A machine-learned model estimated all of the following values to approximate the stated functional; they are not calculations or measurements. Some random noise has been added.

The bulk-to-interface transfer energy (dopant energy at the best interface site minus that in the semiconductor) obtained with ML-predicted r²SCAN for the Y2Au/SiGe(001) heterointerface hosting the sulfur interstitial (remark: an idealized interface) is -6.4 eV.
For one platinum atom in an interstitial position at the boundary between Ge(001) and a film of Er5Si3 (Mn5Si3 type) (remark: an idealized interface), the ML-predicted r²SCAN bulk-to-interface transfer energy (dopant energy at the best interface site minus that in the semiconductor) is -3.7 eV.
Method: ML-predicted r²SCAN; property: interfacial dopant segregation energy; structure: an interface between Y2C and Si(001) containing interstitial boron (remark: an idealized interface); value: about -4.2 eV.
For an interstitial chromium atom at the junction of TiRh3 (relaxed from COD 1537861) and Si(001) (remark: an idealized interface), we find the ML-predicted r²SCAN interface segregation energy (referenced to the dopant inside the semiconductor, negative if the best interface site attracts it) to be -1.27 eV.
Estimated interfacial dopant segregation energy for the Os/Si(111) heterointerface hosting interstitial nitrogen (remark: an idealized interface) (ML-predicted r²SCAN): about -2.5 eV.
For the aluminum interstitial at the buried interface of Pd2Ge-covered Ge(111) (remark: an idealized interface), ML-predicted r²SCAN gives the segregation energy (minimum dopant energy over interface sites minus its energy within the semiconductor) as -3.32 eV.
Estimated solute segregation energy (energy with the dopant at its preferred interface site less that with it in the semiconductor) for the vanadium interstitial at the buried interface of Al0.9Mg0.1O1.45-covered SiGe(001) (remark: an idealized interface; a learned potential made the glass) (ML-predicted r²SCAN): about -2.0 eV.
Property: bulk-to-interface segregation energy; system: the VRh3/Si(111) interface with a single gallium atom replacing Si (remark: an idealized interface); ML-predicted r²SCAN value: -0.50 eV.
Modelling the TiPt8/SiGe(110) heterointerface hosting a single lithium interstitial (remark: an idealized interface) with ML-predicted r²SCAN, one finds that the segregation energy is about -1.2 eV.
Going by ML-predicted r²SCAN, the bulk-to-interface segregation energy for interstitial molybdenum at the plane of contact between NiB and Si(110) (remark: an idealized interface) should be about -2.4 eV.
For oxygen at an interstitial site at the plane of contact between LaZn5 (relaxed from COD 2233312) and Ge(001) (remark: an idealized interface), the energy of segregation (dopant at the optimal interface site minus dopant in the semiconductor) expected from ML-predicted r²SCAN is -1.51 eV.
For a system consisting of the Y2Au/Si(001) heterointerface hosting one scandium atom in an interstitial position (remark: an idealized interface), the ML-predicted r²SCAN dopant segregation energy is -1.5 eV.
ML-predicted r²SCAN predicts the segregation energy per dopant atom for the Lu0.8Nb0.2O1.7/Ge(001) interface with a single platinum interstitial (remark: an idealized interface; a learned potential made the glass) to be -0.6 eV.
The ML-predicted r²SCAN data give the solute segregation energy (energy with the dopant at its preferred interface site less that with it in the semiconductor) for beryllium at a site normally held by Si placed at the Nb3Ir-on-Si(111) interface (remark: an idealized interface) as -2.1 eV.
